Estimated by a model fitted to DFT

formula	symmetry	system	functional	remark	CBM-referenced depth of ε(-2/-3) [eV]
HfO2	Pca21	molybdenum in place of one hafnium atom paired with tin in place of one hafnium atom	estimated HSE06	shallow levels aren't counted	1.27